Surrogate-model predictions:

With ML-r²SCAN+rVV10, we obtain for a neutral Se monovacancy (VSe) in Au₄SiSe₄ (I4̄2m) (Se-rich conditions) an unrelaxed formation energy E_f of 2.64 eV.

Calculations on intermetallic Hf₂Cu₃Ag (P4mm) with ML-r2SCAN yield an absorption cross section per particle volume (C_abs/V) for a small sphere immersed in water, 700 to 1350 nm of 4.85 μm²/μm³.

With ML-r²SCAN+U, we obtain for barium hafnium vanadium fluoride (BaHfV₃F₁₄) (R3̄) a constant-volume specific heat capacity at 298 K of 0.550 J g⁻¹ K⁻¹.

Calculations on calcium cerium nitride (CaCeN₂) (P6₃/mmc) with ML-r2SCAN yield a vibrational Helmholtz energy A_vib at 50 K of 49.0 meV/atom.